Approximate values from a learned model for known or invented materials

formula, symmetry, theory, lowest photon energy with direct absorption coefficient α_dir ≥ 10 μm⁻¹ [eV]
Na2Sr3HfO6, "P-43m, cubic", ML-r²SCAN shifted to the HSE06 gap, 5.92